Surrogate-model predictions

compound & space group & case & method & remark & result \\
\hline
monoclinic HfO$_2$ & P2$_1$/c, no. 14 & vacancy-assisted diffusion of substitutional Mn on Hf sites, 4- charge state & ML-estimated DFT (r2SCAN) & - & migration barrier 2.75 eV \\
4H-SiC & P63mc & Li on C's site next to vanadium (V, which isn't a vacancy) on Si's site & ML-hybrid DFT (HSE06) & shallow levels aren't counted & (0/−) charge transition level above the VBM 1.49 eV \\
h-BN & - & K$_{\mathrm{B}}$-Fe$_{\mathrm{i}}$ & ML-predicted hybrid DFT (HSE06) & - & binding energy of the complex for (K$_{\mathrm{B}}$–Fe$_{\mathrm{i}}$)$^{••}$ from K$_{\mathrm{B}}^{×}$ + Fe$_{\mathrm{i}}^{••}$ (> 0 is attractive) 2.51 eV \\
β-Ga2O3 & C2/m & Hf on Ga's site next to Mo on Ga's site & surrogate hybrid DFT (HSE06) & shallow levels aren't counted & (2+/+) charge transition level above the VBM 2.75 eV \\